Surrogate-model predictions for possibly hypothetical materials (not first-principles results).

compound	space group	system	functional	remark	result
Y$_2$Au$_2$In	C2/c	-	ML-r2SCAN	-	elastic constant C$_{13}$ 68 GPa
Sc$_5$Ir$_4$Zn	P4/mmm	-	ML-r2SCAN	-	unscreened free-carrier plasma energy ħω_p 3.69 eV
RbCl$_2$F$_7$	P$\bar{3}$	-	ML-r2SCAN	-	electron mass m* in the basal (ab) plane 3.8 m_e
BSeF	P3m1	-	ML-r²SCAN+rVV10	-	estimated smallest direct gap including spin–orbit coupling (SOC) 4.08 eV
BiAl2Se4	P4/nnc	point defect P_Se, growth conditions giving the lowest defect formation energy	ML-r²SCAN+rVV10 with HSE06 band edges	further charges may be stable	energy of formation for net charge 0 with the electron chemical potential at the VBM 1.40 eV
Cs$_2$AgVO$_4$	Cmc2$_1$	-	ML-r2SCAN	-	first-moment Debye temperature 520 K
Ga$_7$AlP$_8$	F$\bar{4}$3m	Cr dopant on a Ga site (Cr$_{\mathrm{Ga}}$), defect formation energy minimized over growth conditions	ML-r²SCAN with HSE06 band edges	further charges may be stable	energy of formation for net charge 0 with the electron chemical potential at the VBM 1.49 eV
Y$_6$SiAl$_2$	P$\bar{6}$2m	-	ML-r2SCAN	-	A$_U$ 0.33
S$_2$Ir$_5$Ge$_4$	Fmmm	-	ML-r2SCAN	-	plasmonic quality factor −ε$_1$/ε$_2$ at 633 nm 0.00
Sn$_2$IBrF$_2$	P4mm	-	ML-r²SCAN+rVV10	-	hole effective mass along the c axis 3.2 m_e
Sn$_7$H$_8$CuIN$_2$O	P$\bar{1}$	(01$\bar{1}$) facet, from the bulk band edges	ML-HSE06	-	electron affinity (EA) 3.01 eV
KSnP	P6$_3$mc	-	ML-r²SCAN and r²SCAN+rVV10	-	refractive index 2.80
NbNi3	Immm	-	ML-r2SCAN	-	volume-normalized absorption cross section of a small nanosphere in water (700–1350 nm) 3.35 μm²/μm³
BiMnAsO$_6$	Cmm2	-	ML-r²SCAN+U	-	phonon free energy at 200 K 59.5 meV/atom
Ta(100)/BaAgSb(10$\bar{1}$0)	-	-	ML-r²SCAN+rVV10	-	shortest interatomic distance across the interface 2.75 angstrom
Ta2Ni2Rh	P4/mbm	-	ML-r2SCAN	-	spin polarization at the Fermi level 11 %
Zr$_2$Zn$_3$Si$_4$	P$\bar{4}$2$_1$m	-	ML-r2SCAN	-	CIELAB lightness L* 79.3
Hf$_2$TiNiSb$_4$Pt$_3$	C2/c	-	ML-r2SCAN	-	ionic permittivity 4.9
CsNp(VO$_4$)$_2$	P$\bar{3}$	-	ML-r²SCAN+U	-	volume magnetization μ$_{0M}$ 0.105 T
C$_{22}$H$_{24}$Yb$_2$O$_{16}$	Pnnm	-	ML-r²SCAN+rVV10	-	density of states effective mass of holes 9.0 m_e
beryllium titanate (BeTiO$_3$)	R3c	-	ML-r2SCAN	-	highest electromechanical coupling k² in the thickness-shear mode 24.5 %
MgZrRh2	P4/mmm	-	ML-r2SCAN	-	daylight transmission at 10 nm thickness 29.0 %
BaTc$_3$N$_6$	P$\bar{6}$2m	-	ML-r2SCAN	-	elastic modulus 158 GPa
Zr$_3$Sc$_4$	I4/mmm	-	ML-r2SCAN	-	λ × ρ$_0$ 16.5 ×10⁻¹⁶ Ω m²
Mn$_9$Pt$_{10}$Ge$_8$	Cm	-	ML-r2SCAN	-	energy change from FM to the most stable non-FM ordering 2 meV per magnetic atom
SrMnSn$_2$	Cmcm	-	ML-r2SCAN	-	hyperbolic window width 0.001 eV
Rb3NaZn2F9	P-3m1	-	ML-r2SCAN	-	elastic modulus 80 GPa
ZrZnIn	Pnna	-	ML-r2SCAN	-	minimum Drude plasma frequency over polarization directions 2.89 eV
Ta$_4$TiNi	I422	-	ML-r2SCAN	-	lowest plasma frequency ω$_p$ 2.84 eV
Bi$_2$O$_2$Te(103) covered by TaB(111)	-	-	ML-r²SCAN+rVV10 with HSE06 band edges	this method failed a lab check	p-SBH 0.62 eV
ScNiBi(110)/LuN(100) heterojunction	-	-	ML-r²SCAN+rVV10 with HSE06 band edges	-	conduction band lineup (ScNiBi measured from LuN) 0.25 eV
YMoAl	Imma	-	ML-r2SCAN	-	A$_U$ 0.208